These calculated values have been blurred a little, so none is exact

approximate DFT-HSE06 run on diamond cubic elemental silicon, Ge–vacancy defect pair (GeSi–VSi) finished: binding energy (positive if they attract) (Ge_Si(0) + v_Si(0) → Ge_Si–v_Si(0)) = 0.26 eV
approximate DFT-HSE06 run on wurtzite gallium mononitride in P63mc, No. 186, Mg–vacancy defect pair (MgGa–VN) finished: binding energy (positive if they attract) (between neutral defects) = 3.64 eV
approximate DFT-HSE06 run on monoclinic hafnium dioxide, Ca–W defect pair (CaHf–WHf) (remark: some electrons of W_Hf(-3) may be the host's own) finished: binding energy (positive if they attract) (Fermi level at the conduction band's bottom) = -0.35 eV
approximate DFT-HSE06 run on bixbyite indium sesquioxide, F–F defect pair (F_i–F_i) (remark: F_i–F_i can rearrange into a lower defect; F_i can rearrange into a lower defect) finished: binding energy (positive if they attract) (F_i(-1) + F_i(0) → F_i–F_i(-1)) = 0.2 eV
approximate DFT-HSE06 run on beta-trisilicon tetranitride, Ge–vacancy defect pair (GeSi–VN) finished: binding energy (positive if they attract) (between neutral defects) = 1.75 eV
approximate DFT-HSE06 run on alpha-aluminium oxide, Ca–Ga defect pair (CaAl–GaAl) finished: binding energy (positive if they attract) (between neutral defects) = -0.16 eV